Machine-learning estimates, not calculations

surrogate HSE06 run on monoclinic HfO2, nitrogen at an oxygen site beside boron at a hafnium site finished: binding energy (positive if they attract) (B_Hf(-1) + N_O(+4) → B_Hf–N_O(+3)) = 3.96 eV